## bilayer TaMn2I2
ML-r2SCAN+rVV10 results
remark: this method failed a lab check
interfacial work of separation: 0.293 J m-2

## rhombohedral RbSmS2(10-14)/cubic AlAs(111)B junction, coincidence cell 2
ML-r2SCAN+rVV10 with HSE06 band edges results
remark: 4f levels left out
valence band offset (RbSmS2 relative to AlAs): -1.27 eV